Neural-network predictions for real and hypothetical materials (not first-principles results):

Compound & Space group & Case & Theory & Remark & Result \\
\hline
crystalline Mo₃Tl on an Al₂O₃ substrate, with 7 interfacial O atoms per nm² & - & - & ML-DFT-r2SCAN & a learned potential made the glass; this method failed a lab check & effective work function 4.97 eV \\
Zn₂₀Cu₂Zr & Fd-3m & - & ML-DFT-r2SCAN & - & rigidity modulus 58 GPa \\
Sm₆Nd₄C₅S₁₀N₁₀ & P2₁ & samarium diffusion via vacancies, ion charge: 3, path: the easiest & ML-r2SCAN on a learned potential's paths & - & E_m 2.28 eV \\
amorphous Se67Ge33 oxide & - & - & ML-r2SCAN+rVV10 & a learned potential made the glass & Young's modulus E 40.6 GPa \\
amorphous SiCN:H (53 at.% Si, 21 at.% C, 15 at.% N and 11 at.% H, density 2.580 g/cm³) & - & - & ML-DFT-r2SCAN & a learned potential made the glass & ε_s 12.3 \\
Cs₂PtC₄N₄I₂ & C2/c & - & ML-DFT-HSE06 & - & predicted energy band gap 2.97 eV \\
Zn₂CdMg₂Te₅ & Imm2 & - & ML-DFT-r2SCAN & - & rigidity modulus 17.2 GPa \\
titanium in copper at 750 K & - & - & ML-DFT-r2SCAN & - & grain boundary segregation free energy -0.43 eV \\
Cmcm ZrSi2(021) on I-43d Y2C3(110), fit 2 & - & - & ML-r2SCAN+rVV10 & this method failed a lab check & W_sep 2.24 J m⁻² \\
amorphous Si₁₈.₁La₁₅.₃Ta₂.₁O₆₄.₅ & - & - & ML-DFT-HSE06 & a learned potential made the glass & predicted electronic band gap taking tail states into account 5.65 eV \\
Pt₉LuGd₂ & R-3m & - & ML-DFT-r2SCAN & - & rigidity modulus 67 GPa \\
GaInPt₅ & P4/mmm & - & ML-DFT-r2SCAN & without LO-TO splitting & highest-frequency Γ mode without LO–TO splitting 225 1/cm \\
Ag₁₆BAl₁₅Te₈S₂₄ (112) & P1 & - & ML-DFT-r2SCAN & - & E_surf 0.46 J m⁻² \\
CuAl₂(101) [I4/mcm]/PdCoO₂(0001) [R-3m] interface & - & - & ML-r2SCAN+rVV10 & this method failed a lab check & W_sep 5.44 J m⁻² \\
amorphous As69Sr31 oxide & - & - & an ML model of a learned potential & - & density 3.97 g/cc \\
Ca5Rh14C10 & Fmmm & (013) surface & ML-DFT-r2SCAN & - & vacuum work function 3.76 eV \\
ZnTlBe₂TmBaTe₆ & Pc & - & ML-DFT-r2SCAN & - & CBM effective mass 0.61 m_e \\
Ni₁₅Zn₂YLa & Amm2 & - & ML-DFT-r2SCAN & - & unscreened plasma frequency 3.09 eV \\
ScZrSrKF₁₀ & P-4 & - & ML-PBE0 & - & static dielectric constant 10.0 \\
CoPb₂SrF₈ & Pmmm & - & ML-DFT-r2SCAN & - & effective mass of a hole (m*_h) 12.8 m_e \\
Y₂MgSe₄ spinel & - & - & ML-HSEsol & - & formation energy from the elements -1.96 eV/atom \\
W3Pb on amorphous HfO2 & - & - & ML-DFT-r2SCAN & a learned potential made the glass & unrelaxed work of separation 0.52 J m⁻² \\
C₅H₆BiCl₄N & Cc & - & ML-r2SCAN+rVV10 & - & CBM effective mass 4.6 m_e \\
AlZnSeN & Amm2 & - & ML-DFT-r2SCAN & - & bulk modulus 110 GPa \\